{"formula": "BaScSn6", "sg": "P-6m2", "xc": "ML-r2SCAN", "plasma frequency [eV]": 4.80}
{"formula": "HoIr2Zr", "sg": "Cmcm", "xc": "ML-r2SCAN", "plasma frequency [eV]": 4.00}
{"formula": "Ge3PdV12", "sg": "Pmmm", "xc": "ML-r2SCAN", "plasma frequency [eV]": 1.99}
{"formula": "Al23La6Ru", "sg": "Fm-3m", "xc": "ML-r2SCAN", "plasma frequency [eV]": 2.57}
{"formula": "Fe5Pt2Cu5", "sg": "C2/m", "xc": "ML-r2SCAN", "plasma frequency [eV]": 5.16}
{"formula": "Al15PtRuV6Zn", "sg": "C2", "xc": "ML-r2SCAN", "plasma frequency [eV]": 1.76}
{"formula": "Ag2CoMg8", "sg": "Immm", "xc": "ML-r2SCAN", "plasma frequency [eV]": 4.26}
{"formula": "AsLu3SSe", "sg": "Imm2", "xc": "ML-r2SCAN", "plasma frequency [eV]": 5.18}